1. Sc5Al2C3 (R-3m): ML-PBEsol intrinsic resistivity at 300 K 31.3 μΩ·cm
2. BiSr2AsO6 (R3): ML-r2SCAN incompressibility 105 GPa